Neural-network predictions for known or invented materials (not simulated directly):

ML-HSE06 run on Sb2Pd2Se5 (space group P-3m1) finished: estimated band gap with spin-orbit coupling = 0.03 eV
ML-r2SCAN run on orthorhombic CaRu6Ag6 (space group Immm) finished: plasmonic quality −ε1/ε2 at 633 nm = 0.29
ML-r2SCAN with HSE06 band edges run on rhombohedral InMo3F12 (space group R-3m), point defect F_{i}, under the most favorable growth conditions for the defect (remark: further charges may be stable) finished: formation energy with Fermi level at valence band top (charge 0) = 1.08 eV
ML-r2SCAN run on monoclinic Sr2TiSb4P2O15 (space group Cc) finished: largest shear d = 23.9 pC/N
ML-r2SCAN+rVV10 run on tetragonal TaRu(101) covered by cubic RuAl(110) finished: contact potential = 0.06 eV
ML-r2SCAN run on tetragonal C4NbIr3 (space group I4/mmm) finished: universal anisotropy index = 0.69
ML-r2SCAN run on cubic BaSrZrSnO6 (space group F-43m) finished: electron polaron binding = 139 meV
ML-r2SCAN run on tetragonal Sc3MgCu4 (space group I4122) finished: reflectance (550 nm) = 44.7 %
ML-r2SCAN+rVV10 run on monoclinic Ba3Te2Se (space group Cc), for T = 300 K finished: isochoric heat capacity = 1.00 MJ/(m³ K)
ML-r2SCAN+rVV10 run on amorphous (BaO)0.544(SiO2)0.256(WO3)0.174(Al2O3)0.026 (remark: a learned potential made the glass) finished: mean bond length = 2.410 Å
ML-r2SCAN run on La2AgSc3Ge4 (space group P-4m2) finished: mean sound speed = 2.97 km/s
ML-r2SCAN, against HSE06's band edges run on monoclinic TeSO4 (space group Cc), point defect N_{O} finished: defect's deepest level, from the nearer band edge = 1.51 eV